Q: What does ML-r2SCAN give for CuCa2F6 (C2/m)?
A: The mh* is 17.3 m0.

Task: estimate the ML model of a learned potential result for Mn7Si5Sb19Se69 glass (at.%).
Answer: specific mass 4.62 g cm⁻³

Task: estimate the ML-r2SCAN result for TeO2–La2O3 glass (85.1 mol% TeO2, 14.9 mol% La2O3) (remark: a learned potential made the glass).
Answer: ε(0) 18.6

Task: estimate the ML-r2SCAN result for tetragonal SrLaFeTiBN3 (No. 129).
Answer: predicted band gap 0.00 eV

Q: What does ML-r2SCAN+U give for triclinic Li2Fe3NiBr9Cl4 (No. 2)?
A: The me* is 20.1 m0.

Q: What does ML-r2SCAN give for Ti6AlIrRu2 (I-43m)?
A: The B0 is 176 GPa.

Q: What does ML-HSE06 give for rhombohedral Sr3Be2O2N2 (No. 166)?
A: The ε∞ is 3.76.

Q: What does ML-r2SCAN give for the Ho–β-Ga2O3(100) interface?
A: The interfacial energy is -6.92 J m-2.